Estimates for ideal, clean interfaces

Within surrogate r²SCAN+rVV10, trigonal Mg4Nb2O9(0001) on top of trigonal BaMg2P2(0001) is found to have a W_sep of 1.19 J/m².

Cmcm ScGe(010) on I-42d CuAlTe2(110) was studied in surrogate r²SCAN+rVV10 (remark: this method failed a lab check: work of separation), where its W_sep equals 0.97 J/m².

Within surrogate r²SCAN+rVV10, cubic HfB12(100) on top of cubic ScN(100) (remark: this method failed a lab check: work of separation) is found to have a W_sep of 3.03 J/m².

Within surrogate r²SCAN+rVV10, TaN(10-11) (P-62m) on top of cubic GaN(110) (remark: this method failed a lab check: work of separation) is found to have a W_sep of 2 J/m².

Within surrogate r²SCAN+rVV10, tetragonal LaOCl(001) on top of orthorhombic BaH2(001) is found to have a W_sep of 0.26 J/m².

tetragonal Bi2O2Te(101) on top of cubic AlAs(111)A was studied in surrogate r²SCAN+rVV10, where its W_sep equals 1.43 J/m².

Within surrogate r²SCAN+rVV10, F-43m GaSb(111)B on P63/mmc Li3P(0001) is found to have a W_sep of 1.16 J/m².

hexagonal BN(0001) on top of orthorhombic Sb2S3(100) was studied in surrogate r²SCAN+rVV10, where its W_sep equals 0.21 J/m².

Within surrogate r²SCAN+rVV10, Pa-3 PdSb2(111) on Pm-3m HoTl(111) is found to have a W_sep of 2.71 J/m².

trigonal ZrTe2(0001) on top of hexagonal Zr(0001) was studied in surrogate r²SCAN+rVV10, where its W_sep equals 1.9 J/m².

cubic Cu(111) on top of cubic LaPt2(111) was studied in surrogate r²SCAN+rVV10, where its W_sep equals 2.81 J/m².

Within surrogate r²SCAN+rVV10, cubic Ir(110) on top of hexagonal MoSe2(0001) (remark: this method failed a lab check: work of separation) is found to have a W_sep of 1.47 J/m².